Machine-learning estimates, not calculations

trigonal Si₃N₄(10-10)/BiGaO₃(001) interface; ML-predicted r²SCAN+rVV10; ideal work of separation 2.56 J m⁻²
MgH₂(110)/TiO₂(101) (P4₂/mnm) interface; ML-predicted r²SCAN+rVV10; ideal work of separation 1.41 J m⁻²
TiSi₂(010) (Cmcm)/BaTe(100) interface; ML-predicted r²SCAN+rVV10 (remark: this method failed a lab check: work of separation); ideal work of separation 0.97 J m⁻²
Cmcm BaPd(010) on Pm-3m YbHg(100); ML-predicted r²SCAN+rVV10; ideal work of separation 1.4 J m⁻²